According to ML-r²SCAN+U, Sr10Co2Ni3Mo5O30 in P-1 has a mean electron mass of 4.2 electron masses.
According to ML-r²SCAN+rVV10, NiAl(110) bonded to Sb₂O₃(100) (remark: this method failed a lab check) has a work of separation of 0.40 J/m².
At the ML-r²SCAN level, a neutral oxygen vacancy defect in Na₂C₃O₂ in C2/c, no. 15 (O-rich conditions) shows a defect formation energy of 4.69 eV.
At the ML-HSE level, Mg3Sr2O2N2 in R-3m shows a static permittivity of 16.2.
At the ML-r²SCAN+D3 level, melt-quenched amorphous Se₄₄Si₂₇Te₂₄Ga₅ (remark: a learned potential made the glass) shows a formation energy of -0.26 eV/atom.
According to ML-r²SCAN, melt-quenched amorphous Ta₂O₅–GeO₂–La₂O₃–Al₂O₃ (32.8 mol% Ta₂O₅, 50.7 mol% GeO₂, 9 mol% La₂O₃, 7.5 mol% Al₂O₃) (remark: a learned potential made the glass) has a static dielectric constant of 13.3.
At the ML-HSE06 with spin–orbit coupling level, Zn0.1875Cd0.8125Se/In0.125Al0.875As on GaAs(001) (remark: this method failed a lab check) shows an electron barrier from the first layer into the second of 0.84 eV.
According to an ML model of the study of adsorption in HSE06 (starting from r²SCAN's structures), the (210) surface of TiRhAl in Pnma has an adsorption energy of Cl by HSE06 of -1.99 eV.
At the ML-HSE06 with spin–orbit coupling level, the interface of GaAs₀.₅₆₂₅P₀.₄₃₇₅ with Ge, coherently strained to (001)-oriented GaAs (remark: this method failed a lab check) shows an electron barrier from the first layer into the second of -0.23 eV.
According to ML-r²SCAN with HSE06 band edges, magnesium in an interstitial position in KHF₂ in I4/mcm, no. 140 (remark: further charges may be stable) has a transition level above valence band (+1/0) of 7.79 eV.
At the ML-r²SCAN level, IrCa₃ in P4/mmm, no. 123 shows a bulk modulus of 31.4 GPa.
At the ML-r²SCAN+rVV10 level, bilayer GeLa₂Te₄ (remark: this method failed a lab check) shows a work of separation of 0.290 J/m².
At the ML-r²SCAN+rVV10 with HSE06 band edges level, Rh(110)/Sb₂Te₃ monolayer (remark: this method failed a lab check) shows an electron barrier of -0.08 eV.
At the ML-RPBE level, a (100)-oriented surface of PtRuY₂ in P4/mmm, no. 123 shows an adsorption energy of N by RPBE of -1.02 eV.
According to ML-HSE06 with spin–orbit coupling, ZnSe0.6875Te0.3125/Si on GaAs(110) (remark: this method failed a lab check) has a hole barrier from the first layer into the second of -0.34 eV.
At the ML-r²SCAN level, a crystalline Nb₃ZrN₄/a-ZrO₂ stack (remark: a learned potential made the glass) shows a unrelaxed work of separation of 2.32 J/m².
According to ML-r²SCAN+rVV10, hexagonal CdS(0001)A deposited on Fe(100) (remark: this method failed a lab check) has a work of separation of 1.99 J/m².
According to ML-RPBE, a (202̄3)-oriented surface of NbB in P6₃/mmc, no. 194 has an adsorption energy of O by RPBE of -1.97 eV.
According to ML-r²SCAN, Mo₂CrZn₃O₁₂ in C2/c, no. 15 has a bulk modulus of 66 GPa.
According to ML-r²SCAN, Hf₇SiO₁₆ in F4̄3m, no. 216 has a static permittivity of 22.5.
At the ML-r²SCAN with HSE06 band edges level, VNi2Ga on AlGaSb2(001) (remark: this method failed a lab check) shows an electron barrier of 0.41 eV.
At the ML-r²SCAN+rVV10 level, the (001) surface of Sr4Sb2S in I4/mmm shows a surface energy of 0.50 J/m².
According to ML-r²SCAN, a-Co₅₅Si₃₃Ta₁₂ (remark: a learned potential made the glass) has a density of 8.97 g/cm³.
According to ML-r²SCAN+rVV10, melt-quenched amorphous TiO₂–Y₂O₃–MgO (47.6 mol% TiO₂, 19 mol% Y₂O₃, 33.3 mol% MgO) (remark: a learned potential made the glass) has a Young's modulus of 120 GPa.
According to ML-r²SCAN+rVV10 with HSE06 band edges, Cu(100)/ZrSe₂ monolayer (remark: this method failed a lab check) has an electron barrier of 0.25 eV.
At the ML-r²SCAN with HSE06 band edges level, ScPt₃ deposited on GaP(001) (remark: this method failed a lab check) shows an electron barrier of 1.04 eV.
At the ML-r²SCAN0 level, Cs2KBa2Mo2O8(AsO4) in P-1 (remark: without LO-TO splitting) shows a top optical phonon of 970 cm⁻¹.
According to ML-r²SCAN, Au₅Sr₂Ge in I4mm, no. 107 has a mean linear thermal expansion at 300 K of 18.1 ppm/K.
According to ML-r²SCAN, Zr₂₄Tl₃SiSn₈ in P6̄2m, no. 189 has an estimated band gap of 0.00 eV.
According to ML-r²SCAN, pyrochlore Pd₂Gd₂O₇ has an energy of formation of -2.08 eV per atom.
At the ML-r²SCAN+rVV10 level, Tl(0001) bonded to YAlO₃(001) (remark: this method failed a lab check) shows a work of separation of 0.58 J/m².
According to ML-r²SCAN+rVV10, Si₂AgO₄F in P2/m, no. 10 has an estimated band gap of 2.79 eV.